Estimates, from a fitted model

compound | ML-estimated enthalpy of formation [eV/atom]
Cr23Si6 -0.22
Tm3CI4Cl9 -1.63
K6Mo5O18 -2.17
RbAlH4 -0.29
V2S5 -0.83
NbAl1.73Cu0.27 -0.42
Rb3ReI2O12 -1.14
Na4In6Fe3SiO16 -1.95
SiMo -0.42
Sr2NiP2 -1.02
Na2RuBr6 -1.03
Na2ScHO3 -2.41
K7Sr4N45 0.00
K4BeHgBr8 -1.56
EuCo2O4 -2.08
LaAs5 -0.59